Output of a DFT surrogate for known or invented materials (not simulated directly)

* film of fcc Al(110) on orthorhombic Sb₂Se₃(100): ML-r2SCAN+rVV10 with HSE06 band edges (remark: this method failed a lab check) Schottky barrier height for electrons 0.31 eV
* orthorhombic Rh₄GaAs (rhodium gallium arsenide) in Cmcm, orthorhombic: ML-r2SCAN meta-GGA E_form -0.40 eV per atom
* cubic VN(100) covered by cubic TmAu(110), fit 2: ML-r2SCAN+rVV10 (remark: this method failed a lab check) work of separation 2.06 J m⁻²
* orthorhombic Sc₂Te (scandium telluride) in Pnma, orthorhombic, (001) face: ML-r2SCAN+rVV10 surface formation energy 1.09 J m⁻²
* orthorhombic Ta₂NbRu₃ intermetallic in Pmma, orthorhombic: ML-r2SCAN meta-GGA E_form -0.36 eV per atom
* amorphous Ge43Sn43Zn14 oxide: ML-r2SCAN with HSE06's shift (remark: a learned potential made the glass; this method failed a lab check) estimated Tauc bandgap Eg 2.80 eV
* HfPd3 on 4H-SiC(0001): ML-r2SCAN with HSE06 band edges (remark: this method failed a lab check) Schottky barrier height for electrons 1.55 eV
* orthorhombic Ba₃Y₂O₆ (barium yttrium oxide) in Pbam, orthorhombic: ML-r2SCAN meta-GGA electron effective mass m* 0.82 m_0
* orthorhombic CsO₄SiY in Pnma, orthorhombic: ML-r2SCAN meta-GGA effective mass of holes 3.6 m_0
* ScPt on c-BN(001): ML-r2SCAN with HSE06 band edges (remark: this method failed a lab check) Schottky barrier height for electrons 3.32 eV
* monoclinic AsGeSbZn in Cc, monoclinic: ML-r2SCAN+rVV10 effective mass of holes 0.226 m_0
* orthorhombic Ti₂Rh₅As (titanium rhodium arsenide) in Pbam, orthorhombic: ML-r2SCAN meta-GGA estimated electronic band gap 0.00 eV
* triclinic In₂O₂₅Y₁₄(01-1) slab in P1, triclinic: ML-r2SCAN meta-GGA surface formation energy 1.07 J m⁻²
* Ba2MgWO6 in Fm-3m, Tb on Ba's site: ML-r2SCAN with HSE06 band edges (remark: further charges may be stable; 4f levels left out) (+/0) charge transition level above the VBM 3.70 eV
* cubic AlMo₂ intermetallic in Fd-3m, cubic, (111) face: an ML model of the study of adsorption in HSE06+D4 (starting from r2SCAN's structures) energy of adsorption of hydrogen from D4-corrected HSE06 -0.91 eV
* orthorhombic La₂HfO₅ (lanthanum hafnium oxide) in Pnma, orthorhombic, vacancy on the O sublattice: ML-r2SCAN with HSE06 band edges (remark: further charges may be stable) (+/0) charge transition level above the VBM 4.32 eV
* Sr3Mn4Sn4 in Immm, (121) surface: ML-r2SCAN meta-GGA vacuum work function 3.56 eV
* melt-quenched amorphous 89ZrO₂·11SiO₂: ML-r2SCAN+rVV10 (remark: a learned potential made the glass) elastic modulus 132 GPa
* cubic ordered GaAs₀.₇₅P₀.₂₅ in P-43m, cubic, substitutional Ce impurity at the Ga site, at the chemical potential limit most favorable to the defect: ML-r2SCAN+rVV10 with HSE06 band edges (remark: further charges may be stable) defect formation energy E^f for a mid-gap Fermi level 2.98 eV
* Fm-3m ThP(100) on I4/mmm Ba2HfS4(001): ML-r2SCAN+rVV10 with HSE06 band edges (remark: this method failed a lab check) Schottky barrier height for electrons -0.61 eV
* melt-quenched amorphous 58.7ZnO·8.7In₂O₃·17.4SiO₂·15.2SnO₂: ML-r2SCAN+rVV10 (remark: a learned potential made the glass) energy of formation ΔEf -1.91 eV per atom
* Ba3PtZrS6 in Cc, temperature: 300: ML-r2SCAN+rVV10 average LTC at 300 K excluding isotope scattering, from r2SCAN Boltzmann transport calculations 1.05 W/mK
* Ca2Eu2OF6 in P63mc, (10-10) surface, from the bulk band edges: ML-HSE06 hybrid DFT VBM depth below vacuum 3.21 eV
* Mg3Co4Cd in R-3m, (0001) surface: ML-r2SCAN meta-GGA vacuum work function 3.87 eV